# Values estimated by a neural network for real and hypothetical materials (not first-principles results)

With an ML model of a dielectric-dependent hybrid + spin-orbit coupling, we obtain for the junction between β-Al$_{0.75}$Ga$_{1.25}$O$_3$ and β-Al$_{0.75}$In$_{0.25}$GaO$_3$ grown on β-Al$_{1.25}$In$_{0.25}$Ga$_{0.5}$O$_3$(001) (remark: this method failed a lab check) a hole barrier from the first layer into the second of -0.04 eV.